Neural-network predictions for real and hypothetical materials:

ML-r2SCAN+U gives magnesium zinc nickel fluoride (MgZnNiF6) in P-31c an electron effective mass m* of 14.3 m₀.
ML-r2SCAN+U+rVV10 predicts that the (100) surface of Ca2CrO4Cl in Pbcm has an ionization energy of 4.93 eV.